Machine-learning estimates, not calculations

| Formula | Theory | Remark | Result |
|---|---|---|---|
| hexagonal AuSn (10-11) deposited on cubic SrZrO3 (110) | ML-estimated r2SCAN+rVV10 | this method failed a lab check: work of separation | work per unit area to separate the interface into two free surfaces 0.88 J m-2 |
| cubic AuZn (110) deposited on hexagonal NbAu2 (10-11) | ML-estimated r2SCAN+rVV10 | - | work per unit area to separate the interface into two free surfaces 2.97 J m-2 |
| tetragonal TaAs (001) deposited on tetragonal Cr5B3 (112) | ML-estimated r2SCAN+rVV10 | - | work per unit area to separate the interface into two free surfaces 5.05 J m-2 |
| orthorhombic CdP2 (100) deposited on cubic SrO (100) | ML-estimated r2SCAN+rVV10 | - | work per unit area to separate the interface into two free surfaces 0.74 J m-2 |
| I4/mmm Pa(101) on I4/mmm Gd2BiO2(103) | ML-estimated r2SCAN+rVV10 | - | work per unit area to separate the interface into two free surfaces 3.16 J m-2 |
| orthorhombic Ca2Si (011) deposited on rhombohedral NdAlO3 (10-14) | ML-estimated r2SCAN+rVV10 | - | work per unit area to separate the interface into two free surfaces 1.31 J m-2 |
| cubic Au (111) deposited on cubic TiRe (100) | ML-estimated r2SCAN+rVV10 | - | work per unit area to separate the interface into two free surfaces 3.88 J m-2 |
| P63/mcm Hf5Ge3(0001) on P63/mcm Sc5Si3(0001) | ML-estimated r2SCAN+rVV10 | - | work per unit area to separate the interface into two free surfaces 3.47 J m-2 |
| cubic YAg (111) deposited on cubic LaB6 (111) | ML-estimated r2SCAN+rVV10 | - | work per unit area to separate the interface into two free surfaces 1.79 J m-2 |
| cubic K (111) deposited on cubic Au (111) | ML-estimated r2SCAN+rVV10 | - | work per unit area to separate the interface into two free surfaces 1.35 J m-2 |
| hexagonal Ti3SiC2 (0001) deposited on cubic YbIn (111) | ML-estimated r2SCAN+rVV10 | - | work per unit area to separate the interface into two free surfaces 3.01 J m-2 |
| Ti (0001) on a Pd2Si (11−21) substrate | ML-estimated r2SCAN+rVV10 | this method has passed no lab check, and failed one on pairs that react | reversible work per unit area to separate the interface into two free surfaces 4.18 J m-2 |
| tetragonal Pt2Si (112) deposited on rhombohedral KTbS2 (10-14) | ML-estimated r2SCAN+rVV10 | this method failed a lab check: work of separation | work per unit area to separate the interface into two free surfaces 1.07 J m-2 |
| cubic DyH2 (111) deposited on hexagonal Re (0001) | ML-estimated r2SCAN+rVV10 | - | work per unit area to separate the interface into two free surfaces 2.92 J m-2 |
| tetragonal Ti2N (110) deposited on hexagonal MoP (10-11) | ML-estimated r2SCAN+rVV10 | - | work per unit area to separate the interface into two free surfaces 4.44 J m-2 |
| Al(001) on TiC(110) (rock salt structure) | ML-estimated r2SCAN+rVV10 | this method has passed no lab check, and failed one on pairs that react | reversible work per unit area to separate the interface into two free surfaces 3.73 J m-2 |
| tetragonal Hf5Te4 (110) deposited on cubic Mo (111) | ML-estimated r2SCAN+rVV10 | - | work per unit area to separate the interface into two free surfaces 2.09 J m-2 |
| cubic FeCo (110) deposited on orthorhombic PtGe (101) | ML-estimated r2SCAN+rVV10 | - | work per unit area to separate the interface into two free surfaces 3.44 J m-2 |
| Fm-3m ZrN(100) on I41md NbAs(001) | ML-estimated r2SCAN+rVV10 | - | work per unit area to separate the interface into two free surfaces 2.7 J m-2 |
| P42/mnm RuO2(101) on Fm-3m HfC(100) | ML-estimated r2SCAN+rVV10 | - | work per unit area to separate the interface into two free surfaces 2 J m-2 |
| Pm-3m SrMg(110) on F-43m CdTe(110) | ML-estimated r2SCAN+rVV10 | this method failed a lab check: work of separation | work per unit area to separate the interface into two free surfaces 1.22 J m-2 |
| Na (110) on a ZrSi (111) substrate | ML-estimated r2SCAN+rVV10 | this method has passed no lab check, and failed one on pairs that react | reversible work per unit area to separate the interface into two free surfaces 1.09 J m-2 |
| cubic ZrRu (100) deposited on orthorhombic Ba3GeO (010) | ML-estimated r2SCAN+rVV10 | this method failed a lab check: work of separation | work per unit area to separate the interface into two free surfaces 1.66 J m-2 |
| La (001) on a C-terminated Ti3AlC (001) substrate | ML-estimated r2SCAN+rVV10 | this method has passed no lab check, and failed one on pairs that react | reversible work per unit area to separate the interface into two free surfaces 2.08 J m-2 |